# Output of a DFT surrogate for possibly hypothetical materials

ML-HSE06 hybrid DFT gives CdTi₂O₅ (cadmium titanium oxide) [P-1, #2] a below-bandgap Fresnel reflectance of 0.135. ML-r2SCAN meta-GGA gives BrCoF₄ [Immm, #71] an energy offset of the second conduction band from the first of 0.33 eV. ML-r²SCAN+rVV10 predicts that K₂NbAs₂ (potassium niobium arsenide) [R3, #146] (absolute temperature 300 K) has a ρc_v of 1.24 MJ/(m³ K). ML-r2SCAN meta-GGA gives the Al-Zn-Ga-Pb compound Al₃Zn₂₄Ga₇Pb₄ [Fd-3m, #227] an unscreened Drude plasma frequency ħω_p of 4.61 eV. ML-r²SCAN+rVV10 gives a cubic VN(100)/C15 PrMg₂(111) stack a shortest film–substrate distance of 2.15 Å. ML-r2SCAN meta-GGA predicts that CaGa₄Si₃ (calcium gallium silicide) [P4/mmm, #123] has an absorptive part ε2 of the interband dielectric function averaged from 800 to 2500 nm of 35.6. ML-HSE06 hybrid DFT gives CaO₇STa₂ [P-1, #2] an αe of 18.4 Å³ per formula unit. ML-r2SCAN meta-GGA gives Sr₂TaCrN₅ (strontium tantalum chromium nitride) [Pnma, #62] (absolute temperature 300 K) a median phonon scattering time for heat-carrying modes of 9.5 ps.